Please note that all values here are machine-learned estimates of the indicated method's results, not actual calculations or measurements. Some random noise has been added.

The short answer is that the estimated HSE06 pair binding energy (energy of the isolated neutral defects minus that of the neutral pair) for the 1NN complex of Si at a site normally held by O with W on the Be sublattice in wurtzite BeO is about 5.9 eV.
Estimated r2SCAN | a substitutional In atom in the interfacial region of amorphous Si0.9Ge0.1O2/Si(001) (remark: an idealized interface; a learned potential made the glass) | segregation energy (dopant energy at the best interface site minus that inside the semiconductor) | -1.0 eV
For the relaxed work of separation (cost per unit area of detaching the film, with the impurity on the more favourable face) of Ba(110) on Zr-ended aluminium diboride-type ZrB2(0001) with 3.8 atoms/nm² of Cl trapped beneath the film (remark: this method has passed no lab check, and failed one on pairs that react), estimated r2SCAN+rVV10 yields 1.3 J/m².
Next is Pd(111) on anti-CdI2-type Ta2C(01-12) with 13.3 atoms/nm² of C trapped beneath the film (remark: this method has passed no lab check, and failed one on pairs that react), where estimated r2SCAN+rVV10 puts the work of adhesion (energy per area to part the interface into relaxed surfaces, leaving the impurity where the energy is lower) at 2.6 J/m2.
Estimated HSE06 | substitutional Re on the Ge site in the first coordination shell of the V_Si defect in SiGe (F-43m) (remark: all defects neutral) | defect-defect binding energy | about 2.1 eV
Estimated r2SCAN puts the interfacial work of separation for Cr(110) bonded to bixbyite-type Y2O3(110) with 0.17 ML of N in between (remark: not checked against measurements) at 1.2 J/m².
At the estimated HSE06 level, the neutral binding energy (referenced to the two isolated neutral defects, positive if pairing is favoured) for the 1NN complex of substitutional Li on the Si site with Ag on a host lattice site in Si (Fd-3m) is 2.3 eV.
Estimated HSE06 puts the pair binding energy (energy of the isolated neutral defects minus that of the neutral pair) for the nearest-neighbour configuration of an extra Sc atom between lattice sites and Al at a site normally held by Ge in SiGe (F-43m) at 1.6 eV.
For an interface between Ta2B and Si(111) containing an interstitial Sc atom (remark: an idealized interface), the estimated r2SCAN best-site segregation energy (interface minus semiconductor interior) is -2.98 eV.
